Estimated by a model fitted to DFT

{"formula": "Ni (111)/corundum-structured In2O3 (0001)", "xc": "ML-predicted r2SCAN+rVV10", "remark": "this method failed a lab check: a work of adhesion's change between two substrates", "work of separation [J/m²]": 1.58}
{"formula": "F-43m GaAs(111)A on Fm-3m Na2Se(111)", "xc": "ML-predicted r2SCAN+rVV10", "work of separation [J/m²]": 0.51}
{"formula": "Ag (111)/TaB (111)", "xc": "ML-predicted r2SCAN+rVV10", "work of separation [J/m²]": 2.51}
{"formula": "AlGa3N4 (010) [wurtzite (11-20)]/MgSiN2 (010)", "xc": "ML-predicted r2SCAN+rVV10", "work of separation [J/m²]": 4.61}
{"formula": "YAg (110)/AlB2-type YSi2 (11-20)", "xc": "ML-predicted r2SCAN+rVV10", "work of separation [J/m²]": 2.01}
{"formula": "Co2FeAl (111)/MgBe2N2 (0001)", "xc": "ML-predicted r2SCAN+rVV10", "remark": "this method failed a lab check: work of separation", "work of separation [J/m²]": 1.34}
{"formula": "BaWO4 (112)/SrWO4 (001)", "xc": "ML-predicted r2SCAN+rVV10", "work of separation [J/m²]": 0.87}
{"formula": "Ru (0001)/Nb3Au (111)", "xc": "ML-predicted r2SCAN+rVV10", "work of separation [J/m²]": 5.29}
{"formula": "Li (110)/YF3 (001)", "xc": "ML-predicted r2SCAN+rVV10", "remark": "this method failed a lab check: a work of adhesion's change between two substrates", "work of separation [J/m²]": 1.18}
{"formula": "FeNi3 (100)/TbZn (100)", "xc": "ML-predicted r2SCAN+rVV10", "work of separation [J/m²]": 4.35}
{"formula": "cubic TaN (100)/RhSi (100)", "xc": "ML-predicted r2SCAN+rVV10", "work of separation [J/m²]": 2.38}
{"formula": "LaSe (100)/tetragonal HfO2 (101)", "xc": "ML-predicted r2SCAN+rVV10", "remark": "this method failed a lab check: work of separation", "work of separation [J/m²]": 1.18}
{"formula": "YSi (001)/NiB (010)", "xc": "ML-predicted r2SCAN+rVV10", "work of separation [J/m²]": 2.24}
{"formula": "R-3m Bi(0001) on Cmcm ScGe(010)", "xc": "ML-predicted r2SCAN+rVV10", "work of separation [J/m²]": 0.84}
{"formula": "C2/m CoGe(001) on P-62m TaN(11-20)", "xc": "ML-predicted r2SCAN+rVV10", "work of separation [J/m²]": 2.52}
{"formula": "YPt3 (110)/Mg2GeO4 (110)", "xc": "ML-predicted r2SCAN+rVV10", "remark": "this method failed a lab check: work of separation", "work of separation [J/m²]": 2.45}
{"formula": "LaZn5 (10-10)/GaSe (0001) (P63/mmc)", "xc": "ML-predicted r2SCAN+rVV10", "remark": "this method failed a lab check: work of separation", "work of separation [J/m²]": 0.67}
{"formula": "CuAu(101) on HfN(001) (rock salt structure)", "xc": "ML-predicted r2SCAN+rVV10", "remark": "this method has passed no lab check, and failed one on pairs that react", "work of separation [J/m²]": 2.74}
{"formula": "Ce(111) on Ti-ended Ti2AlN(0001) (211 MAX structure)", "xc": "ML-predicted r2SCAN+rVV10", "remark": "this method has passed no lab check, and failed one on pairs that react", "work of separation [J/m²]": 3.06}
{"formula": "Cu (110)/ZrTe (10-11)", "xc": "ML-predicted r2SCAN+rVV10", "work of separation [J/m²]": 2.43}
{"formula": "Pm-3m Ti3AlC(100) on P-6m2 LiPd(0001)", "xc": "ML-predicted r2SCAN+rVV10", "work of separation [J/m²]": 3.59}
{"formula": "YGe (001)/Ag5SbS4 (010)", "xc": "ML-predicted r2SCAN+rVV10", "remark": "this method failed a lab check: work of separation", "work of separation [J/m²]": 1.69}
{"formula": "P4/mmm MnGa(001) on P63mc InN(11-20)", "xc": "ML-predicted r2SCAN+rVV10", "remark": "this method failed a lab check: work of separation", "work of separation [J/m²]": 2.68}
{"formula": "LaCuO3 (11-20)/TlBiTe2 (10-14)", "xc": "ML-predicted r2SCAN+rVV10", "remark": "this method failed a lab check: work of separation", "work of separation [J/m²]": 1.02}